1. Cl6Fr2KSc (Fm-3m, cubic): ML-r²SCAN static dielectric constant 7.5
2. amorphous SiO2/HfO2 with an oxide layer of 75% Lu and 25% Pr: ML-r²SCAN (remark: a learned potential made the glass; this method failed a lab check; the HfO2 is largely crystalline) threshold shift -0.337 V
3. Eu3Au (Pnma), (013) surface: ML-r²SCAN adsorption energy of H by r2SCAN -0.79 eV
4. Mn2WO4 (Imma): ML-r²SCAN+U shear modulus 41.3 GPa